# Output of a DFT surrogate for materials that may not exist

## GeIn2MnS6 in C2/c
ML-r2SCAN results
normalized volume derivative of the magnetic moment, (V/M)(dM/dV): 0.15

## Ti6IrAs2 in P-62m
ML-r2SCAN results
normalized volume derivative of the magnetic moment, (V/M)(dM/dV): 7.13

## Ca2CeO6Sc in C2/m
ML-r2SCAN results
normalized volume derivative of the magnetic moment, (V/M)(dM/dV): 0.30

## TiFe2Zn5 in I4/mmm
ML-r2SCAN results
normalized volume derivative of the magnetic moment, (V/M)(dM/dV): 1.04

## BaLa2Mn2O7 in I4mm
ML-r2SCAN+U results
normalized volume derivative of the magnetic moment, (V/M)(dM/dV): 0.26

## Ni2HfGeO6 in R3
ML-r2SCAN+U results
normalized volume derivative of the magnetic moment, (V/M)(dM/dV): 0.07

## Fe4MnZn3 in C2/m
ML-r2SCAN results
normalized volume derivative of the magnetic moment, (V/M)(dM/dV): 0.65

## Ge2Mn8Sc2Si14Zr7 in Pbam
ML-r2SCAN results
normalized volume derivative of the magnetic moment, (V/M)(dM/dV): 1.95

## CoF6MnSr in P-31c
ML-r2SCAN+U results
normalized volume derivative of the magnetic moment, (V/M)(dM/dV): 0.03

## IrPt6Sn in P4/mmm
ML-r2SCAN results
normalized volume derivative of the magnetic moment, (V/M)(dM/dV): 2.78

## Au7Ga4Ni12 in C2/m
ML-r2SCAN results
normalized volume derivative of the magnetic moment, (V/M)(dM/dV): 3.60

## BaCuSb2O7 in P21/c
ML-r2SCAN results
normalized volume derivative of the magnetic moment, (V/M)(dM/dV): 0.06

## CdIrO6Sr2 in Fm-3m
ML-r2SCAN results
normalized volume derivative of the magnetic moment, (V/M)(dM/dV): 0.11

## Sr2Fe3F10 in P21/c
ML-r2SCAN+U results
normalized volume derivative of the magnetic moment, (V/M)(dM/dV): 0.01

## HMnGe2O6 in C2/c
ML-r2SCAN+U results
normalized volume derivative of the magnetic moment, (V/M)(dM/dV): 0.13

## Dy3GaNiS7 in P6_3
ML-r2SCAN results
remark: 4f moments left out
normalized volume derivative of the magnetic moment, (V/M)(dM/dV): 0.12

## BiO48Pb8Rh8Ru7 in P4mm
ML-r2SCAN results
normalized volume derivative of the magnetic moment, (V/M)(dM/dV): 1.03

## As2CoO10Se2 in P-1
ML-r2SCAN+U results
normalized volume derivative of the magnetic moment, (V/M)(dM/dV): 0.01

## Mo2Rh3Pt3 in Pm
ML-r2SCAN results
normalized volume derivative of the magnetic moment, (V/M)(dM/dV): 7.56

## C4Co3Mn in Fd-3m
ML-r2SCAN results
normalized volume derivative of the magnetic moment, (V/M)(dM/dV): 3.49

## Bi2FeHf3Y3 in P-62m
ML-r2SCAN results
normalized volume derivative of the magnetic moment, (V/M)(dM/dV): 1.10

## SrCuO(SbO4) in C2/c
ML-r2SCAN results
normalized volume derivative of the magnetic moment, (V/M)(dM/dV): 0.13

## Li4La3Fe6Cu2B3 in P6/mmm
ML-r2SCAN results
normalized volume derivative of the magnetic moment, (V/M)(dM/dV): 0.85

## La2Ni8P in Amm2
ML-r2SCAN results
normalized volume derivative of the magnetic moment, (V/M)(dM/dV): 3.86

## Pt5Ru in P4/mmm
ML-r2SCAN results
normalized volume derivative of the magnetic moment, (V/M)(dM/dV): 8.12

## CrNb6O24S2V3 in P1
ML-r2SCAN+U results
normalized volume derivative of the magnetic moment, (V/M)(dM/dV): 0.17

## CuO24P6Ti5 in P1
ML-r2SCAN+U results
normalized volume derivative of the magnetic moment, (V/M)(dM/dV): 0.09

## EuNi2Al3 in Cmcm
ML-r2SCAN results
normalized volume derivative of the magnetic moment, (V/M)(dM/dV): 0.16

## Co3Ga2Li in P6/mmm
ML-r2SCAN results
normalized volume derivative of the magnetic moment, (V/M)(dM/dV): 0.72

## MoO8P2Zr in C2/m
ML-r2SCAN results
normalized volume derivative of the magnetic moment, (V/M)(dM/dV): 0.12

## B2CrGa9O18 in P1
ML-r2SCAN+U results
normalized volume derivative of the magnetic moment, (V/M)(dM/dV): 0.06

## Sc2Te5V in P-3m1
ML-r2SCAN+rVV10 results
normalized volume derivative of the magnetic moment, (V/M)(dM/dV): 0.36